These notes report only estimates from a machine-learned model of what the named methods would give, not calculations or measurements. Some random noise has been added.

The short answer is that the ML-predicted r2SCAN segregation energy (minimum dopant energy over interface sites minus its energy within the semiconductor) for an interstitial Ru atom at the buried interface of ScPd3-covered Si(001) (remark: an idealized interface) is about -2.4 eV.
Evaluating the best-site segregation energy (interface minus semiconductor interior) for one Pd atom in an interstitial position in the interfacial region of a-Al0.6Si0.4O1.7/Si(001) (remark: an idealized interface; a learned potential made the glass) with ML-predicted r2SCAN gives -0.1 eV.
For a single W interstitial at the ScGe (CrB type)/Ge(111) interface (remark: an idealized interface), the interface segregation energy (referenced to the dopant inside the semiconductor, negative if the best interface site attracts it) at the ML-predicted r2SCAN level of theory is -2.26 eV.
For the segregation energy per dopant atom of the Cl_i defect at the boundary between Si(111) and a film of Ta5Si3 (remark: an idealized interface), ML-predicted r2SCAN yields about -1.03 eV.
In this work, the segregation energy (energy change on moving the dopant from inside the semiconductor to its most stable interface site) for a single Bi atom replacing Ge at the Ge(001) face beneath a layer of Y2Au (remark: an idealized interface) at the ML-predicted r2SCAN level is -1.1 eV.
Result for interstitial Ti at the Si(001) face beneath a layer of LaB6 (relaxed from COD 2104747) (remark: an idealized interface), ML-predicted r2SCAN level, best-site segregation energy: -1.5 eV.
With the ML-predicted r2SCAN functional, the segregation energy (minimum dopant energy over interface sites minus its energy within the semiconductor) for B on the Si sublattice at the junction of Mo3Ge and Si(001) (remark: an idealized interface) works out to -0.3 eV.
ML-predicted r2SCAN puts the segregation energy for Sb on the Si sublattice at the interface of Tm on SiGe(001) (remark: an idealized interface) at -1.47 eV.
The interface segregation energy that ML-predicted r2SCAN assigns to substitutional C on the Si site sitting between the Nb5Si3 (relaxed from COD 1528784) film and the SiGe(001) surface (remark: an idealized interface) is -1.8 eV.
In the ML-predicted r2SCAN description of one Ta atom in an interstitial position at the interface that SiGe(001) forms with Pd (remark: an idealized interface), the interface segregation energy (referenced to the dopant inside the semiconductor, negative if the best interface site attracts it) is about -2.1 eV.
The short answer is that the ML-predicted r2SCAN segregation energy (minimum dopant energy over interface sites minus its energy within the semiconductor) for Bi on a host lattice site placed at the VSi2-on-Si(110) interface (remark: an idealized interface) is -0.8 eV.
